# Values estimated by a neural network for known or invented materials (not first-principles results)

When TcPtZn (P4/nmm) is calculated with ML-r2SCAN meta-GGA, the ratio of absorption cross-section to particle volume for a small sphere suspended in water at wavelengths of 700 to 1350 nm is 3.0 μm²/μm³.
When Ta4Nb3Mn (P4/mmm) is calculated with ML-r2SCAN meta-GGA, the ratio of absorption cross-section to particle volume for a small sphere suspended in water at wavelengths of 700 to 1350 nm is 4.4 μm²/μm³.
We ran ML-r2SCAN meta-GGA on La3Sn11Pd10Pt3 (I4mm) and found that its ratio of absorption cross-section to particle volume for a small sphere suspended in water at wavelengths of 700 to 1350 nm is 6.1 μm²/μm³.
When Sc3Ni4Sn2 (P-3m1) is calculated with ML-r2SCAN meta-GGA, the ratio of absorption cross-section to particle volume for a small sphere suspended in water at wavelengths of 700 to 1350 nm is 6.1 μm²/μm³.
We ran ML-r2SCAN meta-GGA on Hf4Ru7As6 (P21/m) and found that its ratio of absorption cross-section to particle volume for a small sphere suspended in water at wavelengths of 700 to 1350 nm is 3.6 μm²/μm³.
We ran ML-r2SCAN meta-GGA on SrSnGa3 (Pm-3m) and found that its ratio of absorption cross-section to particle volume for a small sphere suspended in water at wavelengths of 700 to 1350 nm is 2.6 μm²/μm³.
We ran ML-r2SCAN meta-GGA on Ag2Fe6In (C2/m) and found that its ratio of absorption cross-section to particle volume for a small sphere suspended in water at wavelengths of 700 to 1350 nm is 5.1 μm²/μm³.
We ran ML-r²SCAN+rVV10 on ordered Ba0.875Sr0.125Sb1.75P0.25Ir (Cmcm) and found that its ratio of absorption cross-section to particle volume for a small sphere suspended in water at wavelengths of 700 to 1350 nm is 6.5 μm²/μm³.